crystal  space group  system  method  remark  result
Se4SiSr2  P2_1/m, No. 11  300 K  ML-r2SCAN+rVV10  -  lattice contribution to thermal conductivity in the isotopically pure limit 0.74 W/m-K
Pca2_1 Bi2MoO6(100) on top of Pnma NiGe(011)  -  -  ML-r2SCAN+rVV10  this method failed a lab check  interface separation energy 1.06 J m-2
Rh3Hf/ZrO2 stack  -  -  ML-r2SCAN  a learned potential made the glass  unrelaxed work of separation 2.61 J m-2
C12N18Nb5Ti10Y15  C2/m, No. 12  -  ML-r2SCAN  -  plasma frequency 2.96 eV
ScGeIrRh  Fddd  -  ML-r2SCAN  -  plasma energy ħω_p (r2SCAN) 3.90 eV
Ag(001) on a NaCl(110) substrate  -  -  ML-r2SCAN+rVV10 with HSE06 band edges  -  Schottky barrier Φ_n 2.62 eV
B7BiO12  P-1, No. 2  -  ML-r2SCAN  -  modulus of rigidity 22.4 GPa
Rh2Se6Tl2U  C2/m, No. 12  -  ML-r2SCAN+rVV10  -  estimated band gap 0.15 eV